Calculated results with some random noise added

crystal, symmetry, system, functional, remark, result
orthorhombic Si2N2O, -, 1NN complex of substitutional O on the N site with Al on the Si sublattice, approximate HSE06, the host may rearrange around Al_Si–O_N(-2), transition level for 0/-2 relative to the VBM 5.56 eV
bixbyite In2O3, -, O interstitial beside an O atom at an interstitial site, approximate HSE06, -, transition level for 0/-2 relative to the VBM 2.25 eV
m-HfO2, -, "nearest-neighbor pair of an extra, interstitial copper atom and strontium in place of one hafnium atom", approximate HSE06, the host may rearrange around Sr_Hf–Cu_i(-3), (-1/-3) level measured from the valence band maximum 5.08 eV
silicon, -, nearest-neighbor pair of Sn in place of one Si atom and N on the Si site, approximate HSE06, -, transition level above valence band (+1/0) 1.12 eV
BN, F-43m, missing nitrogen atom, approximate HSE06, v_N can rearrange into a lower defect, transition level above valence band (+1/0) 4.78 eV
β-Ga2O3, -, Fe on the Ga sublattice directly beside the Cl_O substitutional defect, approximate HSE06, -, location of ε(+1/0) above the valence band edge 3.05 eV
baddeleyite (ZrO2), -, Cl_O-H_i pair, approximate HSE06, at or just beyond a band edge in HSE06, -1/-2 level relative to the VBM 5.91 eV
4H-SiC, -, S on C's site next to S on C's site, approximate HSE06, S_C–S_C(+4) may not be converged, position of the +4/+3 level above the VBM 1.46 eV